{"formula": "P6_3mc AlN(0001)B on a F-43m BN(111)B substrate", "xc": "ML-r2SCAN+rVV10", "remark": "this method failed a lab check", "work of separation W_sep [J m-2]": 5.53}
{"formula": "C2/m AlNbO4(001) on a P6_3mc ZnS(0001)B [4H polytype] substrate, coincidence cell 3", "xc": "ML-r2SCAN+rVV10", "remark": "this method failed a lab check", "work of separation W_sep [J m-2]": 0.56}
{"formula": "C2/c Cu6Sn5(110) on a Pmc2_1 InGaN2(010) [wurtzite (10-10)] substrate", "xc": "ML-r2SCAN+rVV10", "remark": "this method failed a lab check", "work of separation W_sep [J m-2]": 2.01}
{"formula": "P6_3/mmc NiSb(0001) on a P6_3/mmc Zr2InN(0001) substrate", "xc": "ML-r2SCAN+rVV10", "remark": "this method failed a lab check", "work of separation W_sep [J m-2]": 4.17}
{"formula": "Fm-3m Au(110) on P4/mcc NbTe4(100)", "xc": "ML-r2SCAN+rVV10", "remark": "this method failed a lab check", "work of separation W_sep [J m-2]": 1.03}
{"formula": "P4/nmm LaOCl(001) on a Cm ScAl3N4(010) [wurtzite (11-20)] substrate", "xc": "ML-r2SCAN+rVV10", "remark": "this method failed a lab check", "work of separation W_sep [J m-2]": 0.64}
{"formula": "Fm-3m La(111) on Cmcm Y3Ge4(001)", "xc": "ML-r2SCAN+rVV10", "remark": "this method failed a lab check", "work of separation W_sep [J m-2]": 2.29}
{"formula": "P-3m1 Ti2O(0001) on a P-31m SrSb2O6(10-11) substrate", "xc": "ML-r2SCAN+rVV10", "remark": "this method failed a lab check", "work of separation W_sep [J m-2]": 5.14}
{"formula": "Fm-3m NaF(100) on a P6/mmm YCu5(0001) substrate", "xc": "ML-r2SCAN+rVV10", "remark": "this method failed a lab check", "work of separation W_sep [J m-2]": 0.68}
{"formula": "R-3m Sr3P2O8(01-12) on a Cc Cu2SiSe3(010) substrate", "xc": "ML-r2SCAN+rVV10", "remark": "this method failed a lab check", "work of separation W_sep [J m-2]": 0.92}
{"formula": "P4_2/m La2Pd2O5(100) on a P4_2/mnm TiO2(110) substrate", "xc": "ML-r2SCAN+rVV10", "remark": "this method failed a lab check", "work of separation W_sep [J m-2]": 1.22}
{"formula": "P6_3/mmc Er(10-11) on a P6_3mc ZnO(10-10) substrate", "xc": "ML-r2SCAN+rVV10", "remark": "this method failed a lab check", "work of separation W_sep [J m-2]": 3.38}
{"formula": "P63/mmc Zr3Al3C5(0001) on P63mc MoN(11-20)", "xc": "ML-r2SCAN+rVV10", "remark": "this method failed a lab check", "work of separation W_sep [J m-2]": 3.44}
{"formula": "F-43m InP(111)B on a Pnma Ca3AsN(100) substrate", "xc": "ML-r2SCAN+rVV10", "remark": "this method failed a lab check", "work of separation W_sep [J m-2]": 1.71}
{"formula": "R-3m Ba2NF(0001) on a Fm-3m SrTe(100) substrate", "xc": "ML-r2SCAN+rVV10", "remark": "this method failed a lab check", "work of separation W_sep [J m-2]": 0.60}
{"formula": "P6_3/mmc Ti2AlN(0001) on a C2/m As2Te3(001) substrate", "xc": "ML-r2SCAN+rVV10", "remark": "this method failed a lab check", "work of separation W_sep [J m-2]": 3.44}
{"formula": "Pnma BaBr2(100) on a F-43m AlP(110) substrate", "xc": "ML-r2SCAN+rVV10", "remark": "this method failed a lab check", "work of separation W_sep [J m-2]": 0.53}
{"formula": "I4/mmm TiAl3(112) on P4132 Mo3Al2C(100), fit 2", "xc": "ML-r2SCAN+rVV10", "remark": "this method failed a lab check", "work of separation W_sep [J m-2]": 3.64}
{"formula": "I-43d Y2C3(100) on a P6_3/mmc MoS2(0001) substrate", "xc": "ML-r2SCAN+rVV10", "remark": "this method failed a lab check", "work of separation W_sep [J m-2]": 1.01}
{"formula": "P-3m1 Mg3Sb2(0001) on R-3c ScBO3(10-11)", "xc": "ML-r2SCAN+rVV10", "remark": "this method failed a lab check", "work of separation W_sep [J m-2]": 1.14}
{"formula": "I4/mcm Ta2Ni(101) on a Fm-3m CoSi2(111) substrate", "xc": "ML-r2SCAN+rVV10", "remark": "this method failed a lab check", "work of separation W_sep [J m-2]": 4.44}
{"formula": "I4_1/amd ScPO4(110) on a Fm-3m Cs2SnCl6(110) substrate", "xc": "ML-r2SCAN+rVV10", "remark": "this method failed a lab check", "work of separation W_sep [J m-2]": 0.28}
{"formula": "P-4m2 HgCdTe2(100) [zincblende (110)] on a P6_3/mmc Co(0001) substrate", "xc": "ML-r2SCAN+rVV10", "remark": "this method failed a lab check", "work of separation W_sep [J m-2]": 1.67}
{"formula": "Pm-3m PrHg(100) on a R-3m Bi(01-12) substrate", "xc": "ML-r2SCAN+rVV10", "remark": "this method failed a lab check", "work of separation W_sep [J m-2]": 1.90}
{"formula": "Immm Nb3B4(001) on a P2_1/c HfO2(10-1) substrate", "xc": "ML-r2SCAN+rVV10", "remark": "this method failed a lab check", "work of separation W_sep [J m-2]": 2.23}
{"formula": "Cmcm HfGe2(010) on a P6_3/mmc Co(0001) substrate", "xc": "ML-r2SCAN+rVV10", "remark": "this method failed a lab check", "work of separation W_sep [J m-2]": 3.59}
{"formula": "P4_2/mnm TiO2(101) on a Fdd2 PdF4(100) substrate", "xc": "ML-r2SCAN+rVV10", "remark": "this method failed a lab check", "work of separation W_sep [J m-2]": 1.84}
{"formula": "Fm-3m VN(100) on a P4_2/mnm CrO2(110) substrate", "xc": "ML-r2SCAN+rVV10", "remark": "this method failed a lab check", "work of separation W_sep [J m-2]": 2.60}
{"formula": "Fm-3m Cu(110) on a Fm-3m HoN(100) substrate", "xc": "ML-r2SCAN+rVV10", "remark": "this method failed a lab check", "work of separation W_sep [J m-2]": 1.89}
{"formula": "Fd-3m YRh2(100) on a P2_1/m HfS3(001) substrate", "xc": "ML-r2SCAN+rVV10", "remark": "this method failed a lab check", "work of separation W_sep [J m-2]": 2.44}
{"formula": "Amm2 BaTiO3(100) on P63/mmc Hf(10-11)", "xc": "ML-r2SCAN+rVV10", "remark": "this method failed a lab check", "work of separation W_sep [J m-2]": 3.39}
{"formula": "Pm-3m FeCo(110) on a F-43m YPtSb(110) substrate, coincidence cell 2", "xc": "ML-r2SCAN+rVV10", "remark": "this method failed a lab check", "work of separation W_sep [J m-2]": 2.75}